Surrogate-model predictions

With ML-predicted r²SCAN+rVV10, we obtain for RbF(100) (Fm-3m) on AgScO<sub>2</sub>(01-12) (R-3m) an ideal work of separation (W<sub>sep</sub>) of 0.58 J/m².
With ML-predicted r²SCAN+rVV10, we obtain for LiO(0001) (P6<sub>3</sub>/mmc) on CaSnO<sub>3</sub>(01-12) (R-3) an ideal work of separation (W<sub>sep</sub>) of 1.16 J/m².
With ML-predicted r²SCAN+rVV10, we obtain for CuPd(110) on VC(110) (rock salt structure) (remark: this method has passed no lab check, and failed one on pairs that react) a separation work of 3.91 J/m².
Calculations on PdSb<sub>2</sub>(111) (Pa-3) on CoSn(0001) (P6/mmm) with ML-predicted r²SCAN+rVV10 yield an ideal work of separation (W<sub>sep</sub>) of 2.75 J/m².
With ML-predicted r²SCAN+rVV10, we obtain for Pnma YScO3(001) on Pnma YCrO3(001) an ideal work of separation (W<sub>sep</sub>) of 3.48 J/m².
With ML-predicted r²SCAN+rVV10, we obtain for Ag(100) (Fm-3m) on Ba<sub>2</sub>OTe(001) (P4/nmm) (remark: this method failed a lab check: work of separation) an ideal work of separation (W<sub>sep</sub>) of 0.63 J/m².
With ML-predicted r²SCAN+rVV10, we obtain for Pm-3m ScPd3(111) on P42/mnm TaO2(100) an ideal work of separation (W<sub>sep</sub>) of 2.12 J/m².
With ML-predicted r²SCAN+rVV10, we obtain for Co(111) (Fm-3m) on YCo<sub>5</sub>(10-10) (P6/mmm) an ideal work of separation (W<sub>sep</sub>) of 3.91 J/m².